# Learned estimates of DFT results (not first-principles results)

[ML-r2SCAN meta-GGA] Ca5Si2As [I4/mcm]: elastic shear modulus = 35.0 GPa
[ML-r2SCAN meta-GGA] monoclinic Cr2O2N [C2/c]: elastic shear modulus = 125 GPa
[ML-r2SCAN meta-GGA] orthorhombic Hf18Ti6Cu3AgBi4 [Amm2]: elastic shear modulus = 58 GPa
[ML-r2SCAN meta-GGA] orthorhombic HfMoIr [Pmmm]: elastic shear modulus = 94 GPa
[ML-r2SCAN meta-GGA] tetragonal AgIrCl4 [I-4]: elastic shear modulus = 7.2 GPa
[ML-r2SCAN meta-GGA] orthorhombic CuInScS4 [Imma]: elastic shear modulus = 25.5 GPa
[ML-r2SCAN meta-GGA] orthorhombic Zr2Nb3Al2Re3Os5 [Imm2]: elastic shear modulus = 128 GPa
[ML-r2SCAN meta-GGA] orthorhombic Zr5CoPt2 [Pbam]: elastic shear modulus = 40.0 GPa
[ML-r2SCAN meta-GGA] monoclinic SrNiSn [C2/m]: elastic shear modulus = 23.4 GPa
[ML-r2SCAN meta-GGA] tetragonal Sr5CaRu3H18 [I-4m2]: elastic shear modulus = 34.8 GPa
[ML-r2SCAN meta-GGA] tetragonal Cu2ZnSiO4 [I-42m]: elastic shear modulus = 34.5 GPa
[ML-r2SCAN meta-GGA] trigonal ZnGeTeO6 [P-31c]: elastic shear modulus = 66 GPa